Predictions of a model fitted to DFT for possibly hypothetical materials (not calculations)

- Cs3W2NCl10 in I4/mmm: ML-HSE06 predicted band gap 1.97 eV
- amorphous Ta$_{0.55}$Hf$_{0.33}$Zr$_{0.12}$O$_{2.275}$: ML-r²SCAN (remark: a learned potential made the glass) zero-frequency dielectric constant 19.0
- Al$_{2}$Zn$_{2}$CdGe$_{2}$S$_{10}$ in P321: ML-r²SCAN static dielectric constant ε$_{0}$ 8.3
- Fm-3m CdO(100) on R-3c AlF3(10-14): ML-r²SCAN+rVV10 (remark: this method failed a lab check) interface separation energy 0.86 J/m^2
- amorphous Ge$_{0.77}$Ga$_{0.17}$Ta$_{0.06}$O$_{1.94}$: ML-r²SCAN+rVV10 (remark: a learned potential made the glass) dens. 4.08 g/cm^3
- ferroelectric orthorhombic HfO$_{2}$(210)/IrAs$_{3}$(110) heterostructure: ML-r²SCAN+rVV10 with HSE06 band edges valence band offset E$_{v}$(film) − E$_{v}$(substrate) -4.01 eV
- interface of β-In$_{0.25}$Ga$_{1.75}$O$_{3}$ with β-Al$_{1.25}$Ga$_{0.75}$O$_{3}$, strained to β-In$_{0.25}$Ga$_{1.75}$O$_{3}$ (001): an ML model of a dielectric-dependent hybrid with spin–orbit coupling (remark: this method failed a lab check) conduction band offset E$_{c}$(second layer) − E$_{c}$(first layer) 1.14 eV
- CaNiIrGe2 in I-4m2, (001) surface: ML-RPBE hydrogen adsorption energy calculated with the RPBE functional 0.07 eV
- Y2Hf3Sc10B6C9 in C2/c, (100) surface: ML-r²SCAN vacuum work function 3.54 eV
- Ta3FeCo4 in P3m1: ML-r²SCAN E$_{form}$ -0.08 eV per atom
- MgPdW$_{2}$O$_{8}$ in P4$_{2}$/mmc, (211) surface plane: ML-r²SCAN specific surface energy 0.51 J/m^2
- Fm-3m Cu(110) on F-43m InAs(100): ML-r²SCAN+rVV10 with HSE06 band edges (remark: this method failed a lab check) electron barrier height -0.13 eV